Surrogate-model predictions for real and hypothetical materials.

ML-r²SCAN predicts that the (101) surface of pentaniobium trisilicide in I4/mcm has a γ_surf of 2.5 J/m2.
ML-r²SCAN gives the (10-14) surface of InFe2F9 in P-3c1 a γ_surf of 0.7 J/m2.